Formula & Space group & Functional & Plasma frequency [eV] \\
\hline
Ca₂Sn₃Ge₃ & R3̄m, no. 166 & ML-r2SCAN & 3.04 \\